Properties predicted by machine learning for known or invented materials.

We ran ML-r²SCAN with HSE06 band edges on a HfSn/Si(110) stack, with interfacial In (remark: this method failed a lab check) and found that its n-type Schottky barrier is 0.37 eV.
When a Ni3Si/H-terminated diamond(111) stack is calculated with ML-r²SCAN with HSE06 band edges (remark: this method failed a lab check), the n-type Schottky barrier is 4.77 eV.
We ran ML-r²SCAN with HSE06 band edges on C49-TiSi2 on AlN(000-1) (remark: this method failed a lab check) and found that its n-type Schottky barrier is 2.27 eV.
We ran ML-r²SCAN with HSE06 band edges on TiN on 6H-SiC(0001) (remark: this method failed a lab check) and found that its n-type Schottky barrier is 1.35 eV.
We ran ML-r²SCAN with HSE06 band edges on a RhSn/β-Ga2O3(-201) stack (remark: this method failed a lab check) and found that its n-type Schottky barrier is 0.71 eV.
We ran ML-r²SCAN with HSE06 band edges on a ZrIr3/Si(001) stack (remark: this method failed a lab check) and found that its n-type Schottky barrier is 0.47 eV.
When a Ta5B6/6H-SiC(0001) stack is calculated with ML-r²SCAN with HSE06 band edges (remark: this method failed a lab check), the n-type Schottky barrier is 0.79 eV.
When V on F-terminated diamond(001) is calculated with ML-r²SCAN with HSE06 band edges (remark: this method failed a lab check), the n-type Schottky barrier is 0.90 eV.
When a V/O-terminated diamond(111) stack is calculated with ML-r²SCAN with HSE06 band edges (remark: this method failed a lab check), the n-type Schottky barrier is 2.83 eV.
When a TiP/SiGe(001) stack is calculated with ML-r²SCAN with HSE06 band edges (remark: this method failed a lab check), the n-type Schottky barrier is 0.58 eV.
When a ScP/BAs(110) stack is calculated with ML-r²SCAN with HSE06 band edges (remark: this method failed a lab check), the n-type Schottky barrier is 1.50 eV.
When a Nb4N5/In2AsP(001) stack is calculated with ML-r²SCAN with HSE06 band edges (remark: this method failed a lab check), the n-type Schottky barrier is 0.01 eV.